Formula & Method & Remark & Result \\
\hline
In$_{0.4375}$Al$_{0.5625}$As$_{0.75}$P$_{0.25}$–In$_{0.9375}$Ga$_{0.0625}$P heterointerface on Al$_{0.375}$Ga$_{0.625}$As(001) & ML-HSE06 with spin–orbit coupling & this method failed a lab check & conduction band step from In$_{0.4375}$Al$_{0.5625}$As$_{0.75}$P$_{0.25}$ to In$_{0.9375}$Ga$_{0.0625}$P -0.42 eV \\
In$_{0.9375}$Al$_{0.0625}$As$_{0.3125}$P$_{0.6875}$–In$_{0.125}$Ga$_{0.875}$As$_{0.375}$Sb$_{0.625}$ heterointerface on GaSb(110) & ML-HSE06 with spin–orbit coupling & this method failed a lab check & conduction band step from In$_{0.9375}$Al$_{0.0625}$As$_{0.3125}$P$_{0.6875}$ to In$_{0.125}$Ga$_{0.875}$As$_{0.375}$Sb$_{0.625}$ 0.18 eV \\
Hg$_{0.125}$Mg$_{0.875}$S–GaAs$_{0.75}$P$_{0.125}$Sb$_{0.125}$ heterointerface on GaAs(001) & ML-HSE06 with spin–orbit coupling & this method failed a lab check & conduction band step from Hg$_{0.125}$Mg$_{0.875}$S to GaAs$_{0.75}$P$_{0.125}$Sb$_{0.125}$ 0.00 eV \\
ZnS0.4375Se0.5625/Al0.375Ga0.625As on GaAs(110) & ML-HSE06 with spin–orbit coupling & this method failed a lab check & conduction band step from ZnS$_{0.4375}$Se$_{0.5625}$ to Al$_{0.375}$Ga$_{0.625}$As 0.36 eV \\
In$_{0.625}$Al$_{0.375}$As–Zn$_{0.1875}$Cd$_{0.3125}$Mg$_{0.5}$Se heterointerface on InP(001) & ML-HSE06 with spin–orbit coupling & this method failed a lab check & conduction band step from In$_{0.625}$Al$_{0.375}$As to Zn$_{0.1875}$Cd$_{0.3125}$Mg$_{0.5}$Se 0.18 eV \\
Al$_{0.1875}$Ga$_{0.8125}$N–Mg$_{0.25}$Cd$_{0.25}$Zn$_{0.5}$O heterointerface on Al$_{0.5625}$Ga$_{0.4375}$N(10$\bar{1}$0) & ML-HSE06 with spin–orbit coupling & this method failed a lab check & conduction band step from Al$_{0.1875}$Ga$_{0.8125}$N to Mg$_{0.25}$Cd$_{0.25}$Zn$_{0.5}$O -0.84 eV \\
In$_{0.375}$Al$_{0.625}$As$_{0.5625}$P$_{0.4375}$–In$_{0.3125}$Ga$_{0.6875}$As heterointerface on InP(110) & ML-HSE06 with spin–orbit coupling & this method failed a lab check & conduction band step from In$_{0.375}$Al$_{0.625}$As$_{0.5625}$P$_{0.4375}$ to In$_{0.3125}$Ga$_{0.6875}$As -0.74 eV \\
In$_{0.3125}$Ga$_{0.6875}$P–GaP heterointerface on GaAs(110) & ML-HSE06 with spin–orbit coupling & this method failed a lab check & conduction band step from In$_{0.3125}$Ga$_{0.6875}$P to GaP -0.09 eV \\
AlAs$_{0.25}$Sb$_{0.75}$–InP heterointerface on Si(001) & ML-HSE06 with spin–orbit coupling & this method failed a lab check & conduction band step from AlAs$_{0.25}$Sb$_{0.75}$ to InP -0.02 eV \\
In$_{0.5625}$Al$_{0.1875}$Ga$_{0.25}$P–Hg$_{0.1875}$Zn$_{0.8125}$S$_{0.6875}$Se$_{0.125}$Te$_{0.1875}$ heterointerface on AlAs$_{0.75}$Sb$_{0.25}$(001) & ML-HSE06 with spin–orbit coupling & this method failed a lab check & conduction band step from In$_{0.5625}$Al$_{0.1875}$Ga$_{0.25}$P to Hg$_{0.1875}$Zn$_{0.8125}$S$_{0.6875}$Se$_{0.125}$Te$_{0.1875}$ -0.36 eV \\
In$_{0.75}$Al$_{0.25}$As$_{0.125}$P$_{0.875}$–Al$_{0.4375}$Ga$_{0.5625}$As$_{0.25}$Sb$_{0.75}$ heterointerface on GaAs$_{0.25}$Sb$_{0.75}$(001) & ML-HSE06 with spin–orbit coupling & this method failed a lab check & conduction band step from In$_{0.75}$Al$_{0.25}$As$_{0.125}$P$_{0.875}$ to Al$_{0.4375}$Ga$_{0.5625}$As$_{0.25}$Sb$_{0.75}$ 0.47 eV \\
Si$_{0.09375}$Ge$_{0.90625}$–In$_{0.3125}$Ga$_{0.6875}$P heterointerface on In$_{0.6875}$Al$_{0.3125}$P(001) & ML-HSE06 with spin–orbit coupling & this method failed a lab check & conduction band step from Si$_{0.09375}$Ge$_{0.90625}$ to In$_{0.3125}$Ga$_{0.6875}$P 0.33 eV \\
Al$_{0.75}$Ga$_{0.25}$N–Mg$_{0.375}$Zn$_{0.625}$O heterointerface on Cd$_{0.1875}$Zn$_{0.8125}$O(10$\bar{1}$0) & ML-HSE06 with spin–orbit coupling & this method failed a lab check & conduction band step from Al$_{0.75}$Ga$_{0.25}$N to Mg$_{0.375}$Zn$_{0.625}$O -0.55 eV \\
Hg$_{0.5}$Cd$_{0.5}$S–Hg$_{0.5}$Cd$_{0.5}$S$_{0.6875}$Se$_{0.3125}$ heterointerface on InP(001) & ML-HSE06 with spin–orbit coupling & this method failed a lab check & conduction band step from Hg$_{0.5}$Cd$_{0.5}$S to Hg$_{0.5}$Cd$_{0.5}$S$_{0.6875}$Se$_{0.3125}$ -0.06 eV \\
Al0.25Ga0.75Sb/Hg0.6875Mg0.3125Se on ZnTe(001) & ML-HSE06 with spin–orbit coupling & this method failed a lab check & conduction band step from Al$_{0.25}$Ga$_{0.75}$Sb to Hg$_{0.6875}$Mg$_{0.3125}$Se -1.19 eV \\
Si0.5625Ge0.4375/Si0.3125Ge0.6875 on Ge(110) & ML-HSE06 with spin–orbit coupling & this method failed a lab check & conduction band step from Si$_{0.5625}$Ge$_{0.4375}$ to Si$_{0.3125}$Ge$_{0.6875}$ 0.14 eV \\